At the ML-DFT-r2SCAN level, amorphous SiO<sub>2</sub>-Al<sub>2</sub>O<sub>3</sub>-Ta<sub>2</sub>O<sub>5</sub>-B<sub>2</sub>O<sub>3</sub> (molar ratio 47.3:22.1:19.1:11.5) (remark: a learned potential made the glass) shows a low-frequency dielectric constant of 6.94.
At the ML-DFT-r2SCAN level, amorphous ZnO-SnO<sub>2</sub>-Al<sub>2</sub>O<sub>3</sub> (molar ratio 80.4:16.5:3.1) (remark: a learned potential made the glass) shows a low-frequency dielectric constant of 13.1.
According to ML-DFT-r2SCAN, amorphous HfO<sub>2</sub>-ZrO<sub>2</sub>-SiO<sub>2</sub> (molar ratio 62:23:15) (remark: a learned potential made the glass) has a low-frequency dielectric constant of 17.2.
At the ML-DFT-r2SCAN level, amorphous TiO<sub>2</sub>-SiO<sub>2</sub>-Nb<sub>2</sub>O<sub>5</sub> (molar ratio 72.7:20.3:7) (remark: a learned potential made the glass) shows a low-frequency dielectric constant of 20.2.